Machine-learning estimates, not calculations

Crystal  Symmetry  Case  Functional  Remark  Result
beta-Si3N4  P63/m  nearest-neighbour pair of a vacancy left by a missing Si atom and Ga at a site normally held by Si  estimated HSE06  shallow levels aren't counted  +1/0 thermodynamic level below the CBM 5.6 eV
Al2O3  R-3c  strontium migration by the vacancy mechanism, corundum, on Al's site, paired with a vacancy of Al, charge -4  ML-estimated r2SCAN  -  rate-limiting migration barrier 2.68 eV